# ML estimates

When non-crystalline ZnO-SiO$_{2}$-Al$_{2}$O$_{3}$ (21.1 mol% SiO$_{2}$ and 5.3 mol% Al$_{2}$O$_{3}$, balance ZnO) is calculated with ML-r2SCAN+rVV10 (remark: a learned potential made the glass), the formation energy is -2.12 eV atom⁻¹.
We ran ML-HSE06 on a learned potential's paths on V$_{\mathrm{Zn}}$ migration in monoclinic HgZn$_{4}$Se$_{5}$ [#15] (ion charge: 2, path: the easiest) and found that its migration barrier is 1.20 eV.